Machine-learning estimates for possibly hypothetical materials:

ML-r²SCAN run on (10-11)-oriented SrRhSi surface (P63/mmc) finished: work function = 3.06 eV
ML-r2SCAN+rVV10 run on 1L indium monoselenide/nickel ditelluride finished: unrelaxed work of separation = 0.27 J/m²
ML-PBEsol run on Ti13Si3Cu20 (P-6m2) finished: bulk modulus = 157 GPa
ML-r²SCAN run on (312)-oriented CaTi9Al2 surface (I41/amd) finished: surface energy = 1.71 J/m²
ML-r²SCAN run on Rb2Te3O8(IO3)4 (P-1) finished: formation energy = -0.74 eV per atom
ML-r²SCAN run on BiSbO3 (P21/c) finished: electron effective mass = 0.81 electron masses
ML-r²SCAN run on YCoO2 (R-3m) finished: electronic permittivity by r2SCAN = 6.02
ML-r²SCAN run on Pd8Pt2Cr (C2/m) finished: plasma energy in r2SCAN = 3.82 eV
ML-r2SCAN with HSE06 band edges run on SrFe4O7 (C2/c), O self-interstitial (O_i), growth conditions most conducive to defect formation (remark: further charges may be stable) finished: formation energy with Fermi level in mid gap = 1.69 eV
ML-r²SCAN run on Rh2Pd4GaGe5 (P4/m) finished: shear modulus = 44.4 GPa
ML-DD-r2SCANH with spin-orbit coupling run on Ba3Mo2O7 (C2) finished: estimated band gap = 1.49 eV
ML-r²SCAN run on MgVO4 (I41md) finished: shear modulus = 64 GPa
ML-r2SCAN with HSE06 band edges run on TaNi2Ga on Ge(110) (remark: this method failed a lab check) finished: electron barrier = 0.48 eV
ML-r2SCAN+rVV10 run on ruthenium aluminide (110)/germanium dioxide (0001) (quartz type) (remark: this method failed a lab check) finished: work of separation = 0.59 J/m²
ML-r²SCAN run on (011)-oriented cadmium germanium nitride surface (Pmc21) finished: surface energy = 1.30 J/m²
ML-HSE06 run on gallium(II) sulfide (R-3m) finished: electronic permittivity = 5.76
ML-r2SCAN+rVV10 run on amorphous Pd44Y36Si20 oxynitride with 38% N (remark: a learned potential made the glass) finished: formation energy = -2.08 eV/atom
ML-r²SCAN run on Cr3MoRu2 (Cmmm) finished: plasma frequency = 3.80 eV
ML-HSE06 with spin–orbit coupling run on Al0.9375In0.0625Sb/Al0.1875In0.8125As heterostructure, coherently strained to (001)-oriented InAs (remark: this method failed a lab check) finished: electron barrier from the first layer into the second = -1.12 eV
ML-r2SCAN+rVV10 run on amorphous Ta0.55Zr0.4Ba0.05O2.23 (remark: a learned potential made the glass) finished: formation energy = -3.30 eV/atom
ML-r2SCAN+rVV10 run on CaCd3Se4 (P-43m), 300 K finished: isotopically pure lattice thermal conductivity = 2.23 W/(m K)
ML-r²SCAN run on YNi6Sn6 (Immm) finished: estimated band gap = 0.00 eV
ML-r2SCAN+rVV10 run on 1L tin diselenide/Nb2CS2 finished: unrelaxed work of separation = 0.26 J/m²
ML-r2SCAN with HSE06's shift run on amorphous Ta3Te69Se28 (remark: a learned potential made the glass; this method failed a lab check) finished: estimated Tauc gap = 0.60 eV
ML-r²SCAN run on CdAlON (Pmc21), neutral O vacancy (V_O), O-rich growth conditions finished: formation energy = 4.72 eV
ML-r²SCAN run on amorphous Ge56Te22Ca22 oxide (remark: a learned potential made the glass) finished: static dielectric constant = 10.4
ML-r²SCAN run on Eu6TeO12 (R-3) finished: estimated band gap = 0.24 eV
ML-r²SCAN run on TaSbN2 (R-3m) finished: shear modulus = 65 GPa
ML-r²SCAN run on IrAu2Zn6 (C2/m) finished: formation energy = -0.20 eV per atom
ML-r²SCAN run on (010)-oriented ZrAu2 surface (Cmmm) finished: work function = 4.51 eV
ML-r2SCAN+rVV10 run on PdSeBr2 (P-1) finished: formation energy = -0.35 eV per atom
ML-r²SCAN run on Pt3Lu/a-SiO2 (remark: a learned potential made the glass) finished: unrelaxed work of separation = 0.98 J/m²